{"formula": "strontium copper zirconium nitride SrCuZrN₂", "sg": "P3m1", "xc": "ML-r²SCAN", "magnetic moment [μB/atom]": 0.00}
{"formula": "calcium platinum silicide CaPtSi₃", "sg": "I4mm", "xc": "ML-PBEsol", "magnetic moment [μB/atom]": 0.00}